Machine-learning estimates, not calculations

Task: estimate the ML-HSE06 result for Be at a site normally held by Si next to In on the C sublattice in 3C-SiC.
Answer: reaction energy gain for Be_Si(0) + In_C(+2) → Be_Si–In_C(+2) 3.24 eV